Surrogate-model predictions for known or invented materials (not simulated directly).

WN2 (0001) surface (P-6m2), from the bulk band edges by ML-r2SCAN → ionisation energy 7.19 eV
Nb16.3Hf15.6O60.6N7.5 glass by ML-r2SCAN with HSE06's shift (remark: a learned potential made the glass; this method failed a lab check) → estimated Tauc-plot optical bandgap 3.71 eV
Rb2CoS2 (Ibam) by ML-r2SCAN+rVV10 → hole effective mass 5.1 m₀
amorphous Hf57Si31Zr12 oxynitride with 28% N by ML-r2SCAN+rVV10 (remark: a learned potential made the glass) → Young's modulus (Y) 140 GPa
Mg2Zr2AlInSi2 (P21/m) by ML-r2SCAN → shear modulus of elasticity 56 GPa
gallium-germanium-tellurium-selenium glass (16 at.% Ga, 16 at.% Ge, 17 at.% Te and 51 at.% Se) by ML-r2SCAN+D3 (remark: a learned potential made the glass) → estimated E_g (without band tails) 1.39 eV
Y4Nb2Te3CS5 (Cmmm) by ML-r2SCAN → compression modulus 56 GPa
Hf25.8B3.8Lu3.1Al2.1O65.2 glass by ML-r2SCAN (remark: a learned potential made the glass) → ε_s 16.6
Sr3AuGe3 (C2/m) by ML-r2SCAN → estimated VBM–CBM gap 0.00 eV
VFeSi2 (001) surface (P21) by an ML model of the study of adsorption in HSE06 (starting from r2SCAN's structures) → energy of hydrogen adsorption with the Heyd–Scuseria–Ernzerhof (HSE06) functional -0.35 eV
P20H8F10O4 (P-1) by ML-r2SCAN+rVV10 → E_f -1.14 eV atom⁻¹
La3RhSe6 (Pnnm) by ML-r2SCAN → electronic contribution to the dielectric constant from r2SCAN 10.8
amorphous B43Nb29La28 oxide by ML-r2SCAN with HSE06's shift (remark: a learned potential made the glass; this method failed a lab check) → estimated Tauc-plot optical bandgap 4.62 eV
La4Be61Si6 (0001) surface (P321) by ML-r2SCAN → surface energy 1.77 J/m2
InF3(0001) [R-3c] covered by Pr(0001) [P63/mmc] by ML-r2SCAN+rVV10 (remark: this method failed a lab check) → interface separation energy 3.94 J/m2
CsTcF6 (Fm-3m) by ML-r2SCAN → estimated VBM–CBM gap 0.49 eV